Estimated by a model fitted to DFT

compound, space group, case, theory, remark, result
MgO, Fm-3m, aluminum on the magnesium site next to yttrium on the magnesium site, ML-predicted HSE06, shallow levels aren't counted, transition level above valence band (+1/0) 6.18 eV
3C-SiC, F-43m, As occupying one C site adjacent to Ge occupying one Si site, ML-estimated HSE06, -, defect-pair binding energy for As_C(+1) + Ge_Si(0) → As_C–Ge_Si(+1) -0.1 eV
2H-WS2, P63/mmc, In_W-Mo_W pair, surrogate HSE06, -, binding energy of the complex formed via In_W(-1) + Mo_W(0) → In_W–Mo_W(-1) -0.15 eV
monoclinic ZrO2, -, Nb_Zr-Cu_i complex, ML-predicted HSE06, -, equilibrium binding energy at the host's own trapped hole's level -0.3 eV